Pnma PtSi(100) on F-43m BAs(110) | ML-r2SCAN+rVV10 with HSE06 band edges (remark: this method failed a lab check) | n-SBH: 1.51 eV
Cu2CdGeSe2S2 (Fmm2), Pt on Ge's site | ML-HSE (remark: further charges may be stable) | (0/−) acceptor level above the valence band: 0.69 eV
NiV₃ (Pm), (011)-oriented surface | ML-r²SCAN | electron work function: 4.07 eV
LiCaTa2O6(OH) (Ama2) | ML-r²SCAN | hole eff. mass: 2.56 m_e
ScGa4CuPS10 (P4122) | ML-HSE | estimated band-gap energy: 0.78 eV
La₃RbSnTe₁₂U₃ (F4̄3m) | ML-HSE | estimated band-gap energy: 0.11 eV
amorphous S-Si-Sb-Se (17 at.% Si, 7 at.% Sb and 7 at.% Se, balance S) | an ML model of a learned potential | density: 2.29 g/cc
Sr2Te2S5 (P-1), (001) surface | ML-r2SCAN+rVV10 | E_surf: 0.28 J/m^2